Surrogate-model predictions

Within ML-r2SCAN+rVV10, HoMg(100) grown on cubic BN(110) (remark: this method failed a lab check: work of separation) is found to have a work of interfacial separation of 2.3 J m-2. In(110) grown on La2BiO2(103) was studied in ML-r2SCAN+rVV10, where its work of interfacial separation equals 0.9 J m-2. VN(100) grown on BaAgSb(0001) was studied in ML-r2SCAN+rVV10 (remark: this method failed a lab check: work of separation), where its work of interfacial separation equals 0.5 J m-2. Within ML-r2SCAN+rVV10, HgCdTe2(001) [zincblende (100)] grown on KBr(100) is found to have a work of interfacial separation of 0.3 J m-2.